Values estimated by a neural network for known or invented materials (not calculations)

When Ti2TaC (Cmmm) is calculated with ML-r²SCAN (remark: probably metallic, and in good metals electrons carry most of the heat), the theoretical minimum κ_L is 1.15 W/m·K. When Fe20Ga3La6 (Fm-3m) is calculated with ML-r²SCAN (remark: probably metallic, and in good metals electrons carry most of the heat), the theoretical minimum κ_L is 0.710 W/m·K. When HfTa3O6 (Pnma) is calculated with ML-r²SCAN+U, the theoretical minimum κ_L is 1.20 W/m·K. We ran ML-r²SCAN on Ti3MoGa (Cmcm) (remark: probably metallic, and in good metals electrons carry most of the heat) and found that its theoretical minimum κ_L is 1.07 W/m·K. We ran ML-r²SCAN on Sn2Au4InGa (C2/m) (remark: probably metallic, and in good metals electrons carry most of the heat) and found that its theoretical minimum κ_L is 0.387 W/m·K. When KNb11P16Se2 (Pmmn) is calculated with ML-r²SCAN+rVV10 (remark: probably metallic, and in good metals electrons carry most of the heat), the theoretical minimum κ_L is 0.88 W/m·K. When LiFe6Ge6 (Immm) is calculated with ML-r²SCAN (remark: probably metallic, and in good metals electrons carry most of the heat), the theoretical minimum κ_L is 1.16 W/m·K. When Cu6ZnSn (P-1) is calculated with ML-r²SCAN (remark: probably metallic, and in good metals electrons carry most of the heat), the theoretical minimum κ_L is 0.88 W/m·K.